All results below come from a machine-learned surrogate that estimates what the named method would give; none is a calculation or measurement. Some random noise has been added.

ML-DFT-r2SCAN puts the work of separation after relaxation for an overlayer of Cu(111) on CaO(001) with 13.8 atoms of boron per square nanometre at the buried interface (remark: not checked against measurements) at 1.0 J/m².
The short answer is that the ML-DFT-r2SCAN work of adhesion (energy per area to part the interface into relaxed surfaces, leaving the impurity where the energy is lower) for the Ba(110)-on-TaN-terminated Ta$_2$N(10$\bar{1}$1) interface carrying 7.1 atoms/nm² of boron (remark: not checked against measurements) is 1.6 J/m².
ML-DFT-HSE06 predicts the pairing energy (neutral defects, energy cost of separating the pair) for the La_Si–Ti_Si pair in diamond cubic silicon (Fd-3m) to be 2.8 eV.
Here the relaxed work of separation (cost per unit area of detaching the film, with the impurity on the more favourable face) for the Ir(111)/Ta$_2$O$_5$(110) junction incorporating oxygen at 10.9 atoms per nm² (remark: this method failed a lab check: a work of adhesion's change between two substrates) is given by ML-r²SCAN+rVV10 as 0.46 J/m².
In ML-DFT-r2SCAN, the interface segregation energy (referenced to the dopant inside the semiconductor, negative if the best interface site attracts it) associated with the Nb$_3$Ge/Si(111) interface with one arsenic atom in place of a host Si atom (remark: an idealized interface) is -0.9 eV.
The ML-DFT-r2SCAN result for the segregation energy (minimum dopant energy over interface sites minus its energy within the semiconductor) of the Cr_i defect at the buried interface of Mo$_3$Si-covered Si(111) (remark: an idealized interface) is -1.62 eV.
With exchange and correlation described by ML-DFT-HSE06, the binding energy (neutral defects, positive = bound) for a vacancy of Si next to Mo on Hf's site in HfSiO4 (I41/amd) is 3.1 eV.
Our ML-DFT-HSE06 estimate of the attachment energy (one extra neutral interstitial joining a neutral cluster, positive if bound) for an interstitial gold atom held at a complex of one vacancy and three N on adjoining lattice sites in diamond-cubic Ge is 3.4 eV.
Modelling the Tiᵢ–N_O center in B1 magnesia with ML-DFT-HSE06, one finds that the complex binding energy for neutral defects (isolated defects minus complex) is 5.1 eV.
Estimated binding energy of the complex (neutral defects, positive means attraction) for a complex of a silicon vacancy defect and a tin-on-silicon substitution in 4H-carborundum (ML-DFT-HSE06): 0.0 eV.
In this work, the pair binding energy (neutral pair from neutral constituents, energy released on pairing) for the copper-hydrogen pair (Cu(i)–H(i)) in elemental silicon at the ML-DFT-HSE06 level is about 1.2 eV.
Based on ML-r²SCAN+rVV10, the work of separation after relaxation for IrSi(011) coated with Au(001), with sulfur at an areal density of 10.2 nm^-2 at the boundary (remark: this method has passed no lab check, and failed one on pairs that react) is estimated at 0.84 J/m².
For a layer of Ni(111) on a substrate of LaInO$_3$(100) with carbon impurities at 6.4e14 cm⁻² sandwiched between them (remark: not checked against measurements), the relaxed separation energy per unit area expected from ML-DFT-r2SCAN is 1.3 J/m².
The ML-DFT-HSE06 data give the total binding energy (energy released on assembling the neutral cluster from isolated neutral defects) for a single BAl3V defect in α-germanium as about 1.48 eV.
Question: For the RuAl(110)/bixbyite-type In$_2$O$_3$(110) boundary decorated with 0.17 ML of titanium (remark: not checked against measurements), what is the relaxed adhesion energy (work per area to split the interface, minimized over which surface keeps the impurity) in ML-DFT-r2SCAN? Answer: about 2.31 J/m².
ML-DFT-HSE06 predicts the interstitial-to-cluster binding energy for interstitial iron held at a vacancy whose nearest neighbours include one Ga in Ge (remark: all defects neutral) to be about 3.4 eV.
